Estimated by a model fitted to DFT

| formula | functional | remark | result |
|---|---|---|---|
| TiN (100)/MgTa₂O₆ (100) interface | ML-r²SCAN+rVV10 | this method failed a lab check: work of separation | work of separation (WoS) 0.96 J/m² |
| Cmcm KCuO2(010) on Pna21 BeSiN2(100) | ML-r²SCAN+rVV10 | - | work of separation (WoS) 0.49 J/m² |
| Pd₃Sn (100)/InGaSb₂ (001) [zincblende (100)] interface | ML-r²SCAN+rVV10 | this method failed a lab check: work of separation | work of separation (WoS) 2.47 J/m² |
| Fd-3m LiGa(100) on P42/mnm GeO2(100) | ML-r²SCAN+rVV10 | this method failed a lab check: work of separation | work of separation (WoS) 1.21 J/m² |
| Mo₃Ga (100)/NdS₂ (100) interface | ML-r²SCAN+rVV10 | this method failed a lab check: work of separation | work of separation (WoS) 1.96 J/m² |
| Cu₂CdSnS₄ (001)/Cu₃TaSe₄ (100) interface | ML-r²SCAN+rVV10 | - | work of separation (WoS) 0.68 J/m² |
| R3m GeTe(11-20) on Pm-3m CsAu(110) | ML-r²SCAN+rVV10 | - | work of separation (WoS) 0.63 J/m² |
| LuRh₂ (110)/TeO₃ (011̄2) interface | ML-r²SCAN+rVV10 | this method failed a lab check: work of separation | work of separation (WoS) 4.93 J/m² |
| FePt (001)/SrSn (001) interface | ML-r²SCAN+rVV10 | - | work of separation (WoS) 2.24 J/m² |
| Fe₃Al (110)/Pt₂Si (101) interface | ML-r²SCAN+rVV10 | - | work of separation (WoS) 3.32 J/m² |
| I4/m Hf5Te4(110) on P-62m Pt2Ge(11-21) | ML-r²SCAN+rVV10 | - | work of separation (WoS) 2.08 J/m² |
| Pt (100)/Zr₅Si₃ (0001) interface | ML-r²SCAN+rVV10 | - | work of separation (WoS) 5.8 J/m² |
| BaZnO₂ (011̄2)/Ba₃MgNb₂O₉ (101̄2) interface | ML-r²SCAN+rVV10 | - | work of separation (WoS) 2.05 J/m² |
| Ta₂C (0001)/Ni₃Si (111) interface | ML-r²SCAN+rVV10 | - | work of separation (WoS) 5.32 J/m² |
| IrGe₄ (0001)/ZnO (0001)B interface | ML-r²SCAN+rVV10 | this method failed a lab check: work of separation | work of separation (WoS) 2.04 J/m² |
| AgAlS₂ (110)/Sr₂Sn (001) interface | ML-r²SCAN+rVV10 | - | work of separation (WoS) 1.1 J/m² |
| interface between CuAu (101) and rock salt-structured HfC (110) | ML-r²SCAN+rVV10 | this method has passed no lab check, and failed one on pairs that react | interfacial cleavage energy 3.64 J/m² |
| ScAl₃ (111)/PbS (100) interface | ML-r²SCAN+rVV10 | this method failed a lab check: work of separation | work of separation (WoS) 1.23 J/m² |
| ZnTe (110)/CdSnP₂ (101) interface | ML-r²SCAN+rVV10 | - | work of separation (WoS) 0.62 J/m² |
| ThN (111)/HoTe (100) interface | ML-r²SCAN+rVV10 | - | work of separation (WoS) 1.68 J/m² |
| Nb₅Se₄ (110)/cubic GeTe (111) interface | ML-r²SCAN+rVV10 | this method failed a lab check: work of separation | work of separation (WoS) 0.81 J/m² |
| I4/m Ti5Te4(110) on R-3m KErS2(10-14) | ML-r²SCAN+rVV10 | this method failed a lab check: work of separation | work of separation (WoS) 0.49 J/m² |
| Ni₃P (101)/Si₂N₂O (010) interface | ML-r²SCAN+rVV10 | this method failed a lab check: work of separation | work of separation (WoS) 2.02 J/m² |
| MoSi₂ (001)/HfS₂ (0001) interface | ML-r²SCAN+rVV10 | this method failed a lab check: work of separation | work of separation (WoS) 0.68 J/m² |